Machine-learning estimates for possibly hypothetical materials:

Within ML-r2SCAN+rVV10, a monoclinic PSe2(310) slab (C2/m, #12) (from the bulk band edges) is found to have an IP of 5.19 eV.

trigonal KAl3SnP4 (P3m1, #156) (temp. 300 K) was studied in ML-r2SCAN+rVV10, where its κL (isotopically pure) equals 11.2 W/m-K.

amorphous Si66Al21Ta13 oxide was studied in ML-r2SCAN (remark: a learned potential made the glass), where its estimated gap with tail states equals 3.91 eV.

Within ML-r2SCAN+U, monoclinic Ba15LaCu8O24 (C2, #5) (temp. 300 K) is found to have a κL (isotopically pure) of 2.08 W/m-K.